compound  space group  system  functional  remark  result
LaNiPdSn  F-43m  -  ML-r2SCAN  -  predicted VBM–CBM gap 0.00 eV
BaSrCdAs2  Cmc21  at 300 K  ML-r2SCAN+rVV10  -  lattice thermal conductivity without isotope scattering 1.84 W m⁻¹ K⁻¹
InTaO4  Cmmm  -  ML-r2SCAN  -  lattice contribution to the thermal conductivity at 300 K (directional average, single isotope per element, r2SCAN + BTE) 20.7 W m⁻¹ K⁻¹
Be3Ti on amorphous ZrO2  -  -  ML-r2SCAN  a learned potential made the glass; this method failed a lab check  metal gate effective work function 3.82 eV